| compound | functional | remark | ε(0) |
|---|---|---|---|
| amorphous ZrO<sub>2</sub>–Bi<sub>2</sub>O<sub>3</sub>–Nb<sub>2</sub>O<sub>5</sub> (71.8 mol% ZrO<sub>2</sub>, 19.2 mol% Bi<sub>2</sub>O<sub>3</sub>, 9 mol% Nb<sub>2</sub>O<sub>5</sub>) | ML-r2SCAN | a learned potential made the glass | 25 |
| amorphous SiO<sub>2</sub>–B<sub>2</sub>O<sub>3</sub>–Al<sub>2</sub>O<sub>3</sub>–P<sub>2</sub>O<sub>5</sub> (65.8 mol% SiO<sub>2</sub>, 18.8 mol% B<sub>2</sub>O<sub>3</sub>, 12.8 mol% Al<sub>2</sub>O<sub>3</sub>, 2.7 mol% P<sub>2</sub>O<sub>5</sub>) | ML-r2SCAN | a learned potential made the glass | 4.1 |
| amorphous Zr<sub>0.61</sub>La<sub>0.21</sub>Ti<sub>0.18</sub>O<sub>1.38</sub>N<sub>0.34</sub> | ML-r2SCAN | a learned potential made the glass | 27 |
| amorphous B<sub>27</sub>P<sub>23</sub>H<sub>50</sub> (at.%, density 1.960 g/cm³) | ML-r2SCAN | a learned potential made the glass | 8 |
| amorphous Sn<sub>26</sub>Si<sub>74</sub> (at.%) | ML-r2SCAN | a learned potential made the glass | 18 |
| amorphous B<sub>2</sub>O<sub>3</sub>–SiO<sub>2</sub> (49.3 mol% B<sub>2</sub>O<sub>3</sub>, 50.7 mol% SiO<sub>2</sub>) | ML-r2SCAN | a learned potential made the glass | 3.6 |
| amorphous SiO<sub>2</sub>–ZrO<sub>2</sub>–Lu<sub>2</sub>O<sub>3</sub> (57.3 mol% SiO<sub>2</sub>, 38.5 mol% ZrO<sub>2</sub>, 4.2 mol% Lu<sub>2</sub>O<sub>3</sub>) | ML-r2SCAN | a learned potential made the glass | 9 |
| amorphous Si60Te29Se11 | ML-r2SCAN | a learned potential made the glass | 12 |
| amorphous Bi<sub>2</sub>O<sub>3</sub>–WO<sub>3</sub> (36.1 mol% Bi<sub>2</sub>O<sub>3</sub>, 63.9 mol% WO<sub>3</sub>) | ML-r2SCAN | a learned potential made the glass | 19 |
| amorphous MgO–SiO<sub>2</sub>–HfO<sub>2</sub>–La<sub>2</sub>O<sub>3</sub> (53.9 mol% MgO, 33.2 mol% SiO<sub>2</sub>, 9.3 mol% HfO<sub>2</sub>, 3.6 mol% La<sub>2</sub>O<sub>3</sub>) | ML-r2SCAN | a learned potential made the glass | 10 |
| amorphous Zr<sub>33</sub>W<sub>19</sub>H<sub>48</sub> (at.%, density 2.098 g/cm³) | ML-r2SCAN | a learned potential made the glass | 17 |
| amorphous Al<sub>2</sub>O<sub>3</sub>–TiO<sub>2</sub>–SiO<sub>2</sub>–La<sub>2</sub>O<sub>3</sub> (27 mol% Al<sub>2</sub>O<sub>3</sub>, 38.2 mol% TiO<sub>2</sub>, 30.3 mol% SiO<sub>2</sub>, 4.6 mol% La<sub>2</sub>O<sub>3</sub>) | ML-r2SCAN | a learned potential made the glass | 12 |
| amorphous ZrO<sub>2</sub>–La<sub>2</sub>O<sub>3</sub>–TiO<sub>2</sub> (71.3 mol% ZrO<sub>2</sub>, 14.9 mol% La<sub>2</sub>O<sub>3</sub>, 13.8 mol% TiO<sub>2</sub>) | ML-r2SCAN | a learned potential made the glass | 24 |
| amorphous HfO<sub>2</sub>–SiO<sub>2</sub>–Al<sub>2</sub>O<sub>3</sub> (50.8 mol% HfO<sub>2</sub>, 43.4 mol% SiO<sub>2</sub>, 5.8 mol% Al<sub>2</sub>O<sub>3</sub>) | ML-r2SCAN | a learned potential made the glass | 10 |
| amorphous As8Se92 | ML-r2SCAN | a learned potential made the glass | 9 |
| amorphous Si51Ti24H25 at 2.543 g/cm³ | ML-r2SCAN | a learned potential made the glass | 19 |
| amorphous Zn<sub>13</sub>Te<sub>37</sub>Se<sub>14</sub>S<sub>36</sub> (at.%) | ML-r2SCAN | a learned potential made the glass | 20 |
| amorphous Si68B12Mg11K9 oxide | ML-r2SCAN | a learned potential made the glass | 4.8 |
| amorphous Si58B18Sr16Al8 oxide | ML-r2SCAN | a learned potential made the glass | 5.6 |
| amorphous Si<sub>0.56</sub>Mg<sub>0.18</sub>Zr<sub>0.14</sub>Sr<sub>0.12</sub>O<sub>0.78</sub>N<sub>0.61</sub> | ML-r2SCAN | a learned potential made the glass | 11 |
| amorphous Ta<sub>2</sub>O<sub>5</sub>–SrO–HfO<sub>2</sub> (51.5 mol% Ta<sub>2</sub>O<sub>5</sub>, 36.4 mol% SrO, 12.1 mol% HfO<sub>2</sub>) | ML-r2SCAN | a learned potential made the glass | 17 |
| amorphous Y<sub>0.51</sub>Hf<sub>0.49</sub>O<sub>1.02</sub>N<sub>0.48</sub> | ML-r2SCAN | a learned potential made the glass | 21 |
| amorphous AlO<sub>0.63</sub>N<sub>0.58</sub> | ML-r2SCAN | a learned potential made the glass | 9 |
| amorphous Ta83La11Si6 oxynitride with 26% N | ML-r2SCAN | a learned potential made the glass | 22 |
| amorphous La50Hf37Zr13 oxynitride with 38% N | ML-r2SCAN | a learned potential made the glass | 25 |
| amorphous ZnO–P<sub>2</sub>O<sub>5</sub>–Sc<sub>2</sub>O<sub>3</sub>–Ga<sub>2</sub>O<sub>3</sub> (60.1 mol% ZnO, 18.2 mol% P<sub>2</sub>O<sub>5</sub>, 11.2 mol% Sc<sub>2</sub>O<sub>3</sub>, 10.5 mol% Ga<sub>2</sub>O<sub>3</sub>) | ML-r2SCAN | a learned potential made the glass | 11 |
| amorphous ZnO–Ta<sub>2</sub>O<sub>5</sub> (79.5 mol% ZnO, 20.5 mol% Ta<sub>2</sub>O<sub>5</sub>) | ML-r2SCAN | a learned potential made the glass | 16 |
| amorphous B48Sb21Ge17Sn14 oxide | ML-r2SCAN | a learned potential made the glass | 8 |
| amorphous Ga<sub>2</sub>O<sub>3</sub>–TiO<sub>2</sub> (70.9 mol% Ga<sub>2</sub>O<sub>3</sub>, 29.1 mol% TiO<sub>2</sub>) | ML-r2SCAN | a learned potential made the glass | 13 |
| amorphous CaO–Al<sub>2</sub>O<sub>3</sub>–BaO (61.5 mol% CaO, 18.3 mol% Al<sub>2</sub>O<sub>3</sub>, 20.1 mol% BaO) | ML-r2SCAN | a learned potential made the glass | 13 |
| amorphous HfO<sub>2</sub>–SiO<sub>2</sub>–Nb<sub>2</sub>O<sub>5</sub> (58.2 mol% HfO<sub>2</sub>, 31.9 mol% SiO<sub>2</sub>, 9.9 mol% Nb<sub>2</sub>O<sub>5</sub>) | ML-r2SCAN | a learned potential made the glass | 13 |
| amorphous Mo49Hf35Ta10Nb6 oxide | ML-r2SCAN | a learned potential made the glass | 14 |